Machine-learning estimates, not calculations

- rhombohedral PdCoO2(01-12) grown on cubic InP(100): ML-predicted r2SCAN+rVV10 (remark: this method failed a lab check: work of separation) ideal work of separation 1.88 J/m^2
- face-centered cubic Pd(100) grown on tetragonal SnF4(001): ML-predicted r2SCAN+rVV10 (remark: this method failed a lab check: work of separation) ideal work of separation 0.45 J/m^2
- orthorhombic LaAsTe(001) grown on tetragonal XeF2(101): ML-predicted r2SCAN+rVV10 ideal work of separation 2.59 J/m^2
- trigonal CaZn2P2(0001) grown on trigonal Pr2O3(0001): ML-predicted r2SCAN+rVV10 ideal work of separation 1.58 J/m^2
- P21/m Pt6Si5(001) on Fm-3m Co2MnSn(111): ML-predicted r2SCAN+rVV10 ideal work of separation 4.13 J/m^2
- P-3m1 HfTe2(0001) on P63/mmc Lu(10-10): ML-predicted r2SCAN+rVV10 ideal work of separation 1.71 J/m^2
- cubic CrN(100) grown on rhombohedral CaCN2(01-12): ML-predicted r2SCAN+rVV10 ideal work of separation 0.9 J/m^2
- Ca(001) on Sn-ended Zr2SnC(0001) (211 MAX structure): ML-predicted r2SCAN+rVV10 (remark: this method has passed no lab check, and failed one on pairs that react) ideal work of separation 2.3 J/m^2
- monoclinic As2Se3(010) grown on cubic RbBr(110): ML-predicted r2SCAN+rVV10 ideal work of separation 0.23 J/m^2
- La(111)/Nb2O5(100) stack: ML-predicted r2SCAN+rVV10 (remark: this method failed a lab check: a work of adhesion's change between two substrates) ideal work of separation 2.24 J/m^2
- fcc Cu(100) grown on orthorhombic NaAlF4(010): ML-predicted r2SCAN+rVV10 (remark: this method failed a lab check: work of separation) ideal work of separation 0.27 J/m^2
- half-Heusler YNiSb(110) grown on orthorhombic GeSe(100): ML-predicted r2SCAN+rVV10 ideal work of separation 1.11 J/m^2
- tetragonal PbTiO3(100) grown on rhombohedral NaInSe2(10-14): ML-predicted r2SCAN+rVV10 ideal work of separation 1.12 J/m^2
- cubic LaCd(110) grown on face-centered cubic Th(100): ML-predicted r2SCAN+rVV10 ideal work of separation 1.75 J/m^2
- Pca21 ZrO2(110) on P21/m ZrS3(001): ML-predicted r2SCAN+rVV10 ideal work of separation 0.58 J/m^2
- hexagonal SrAg5(0001) grown on cubic NdB6(111): ML-predicted r2SCAN+rVV10 ideal work of separation 1.63 J/m^2
- Cmcm TiSi2(021) on P63/mmc Tc(0001): ML-predicted r2SCAN+rVV10 ideal work of separation 4.23 J/m^2
- tetragonal Ti5Se4(100) grown on orthorhombic ZnSb(010): ML-predicted r2SCAN+rVV10 (remark: this method failed a lab check: work of separation) ideal work of separation 0.62 J/m^2
- tetragonal Ta2Se(001) grown on orthorhombic HfSi(001): ML-predicted r2SCAN+rVV10 ideal work of separation 0.82 J/m^2
- Y(0001) on ThO2(110) (fluorite structure): ML-predicted r2SCAN+rVV10 (remark: this method failed a lab check: a work of adhesion's change between two substrates) ideal work of separation 1.61 J/m^2
- body-centered cubic Mo(100) grown on K2NiF4-type Ba2ZrS4(001): ML-predicted r2SCAN+rVV10 (remark: this method failed a lab check: work of separation) ideal work of separation 1.63 J/m^2
- tetragonal ZrH2(112) grown on SiO2(001) (I-42d): ML-predicted r2SCAN+rVV10 (remark: this method failed a lab check: work of separation) ideal work of separation 2.26 J/m^2
- tetragonal Ba2CaWO6(112) grown on orthorhombic LaInO3(001): ML-predicted r2SCAN+rVV10 ideal work of separation 2.49 J/m^2
- monoclinic CuAl(11-2) grown on rhombohedral SrCN2(11-20): ML-predicted r2SCAN+rVV10 (remark: this method failed a lab check: work of separation) ideal work of separation 1.08 J/m^2
- hexagonal close-packed Os(10-11) grown on hexagonal Hf5Al3N(10-10): ML-predicted r2SCAN+rVV10 ideal work of separation 5.3 J/m^2
- cubic Sc3InN(100) grown on orthorhombic Cu3Sn(021): ML-predicted r2SCAN+rVV10 ideal work of separation 2.5 J/m^2
- trigonal HfTe2(0001) grown on tetragonal TeO2(100): ML-predicted r2SCAN+rVV10 (remark: this method failed a lab check: work of separation) ideal work of separation 0.19 J/m^2
- scheelite-type CaWO4(001) grown on rhombohedral Ga2O3(01-12): ML-predicted r2SCAN+rVV10 ideal work of separation 1.66 J/m^2
- Mg(0001)/Pd-terminated PdCoO2(0001) stack: ML-predicted r2SCAN+rVV10 (remark: this method has passed no lab check, and failed one on pairs that react) ideal work of separation 3.84 J/m^2
- cubic ZrRh3(110) grown on cubic ScAl3(100): ML-predicted r2SCAN+rVV10 ideal work of separation 5.21 J/m^2
- La(111)/Li2CO3(001) stack: ML-predicted r2SCAN+rVV10 (remark: this method failed a lab check: a work of adhesion's change between two substrates) ideal work of separation 0.53 J/m^2
- rhombohedral Ti5Al2C3(0001) grown on hexagonal Zr5Si3(0001): ML-predicted r2SCAN+rVV10 ideal work of separation 4.01 J/m^2